Approximate values from a learned model (not calculations).

intermetallic Y₅Pt₂Ag(101) in I4/mcm was studied in ML-DFT-r2SCAN, where its work function equals 3.09 eV.

Within ML-r2SCAN+rVV10, the (001) surface of Ag3BiSbAu3 in P4/mmm is found to have a work function of 4.50 eV.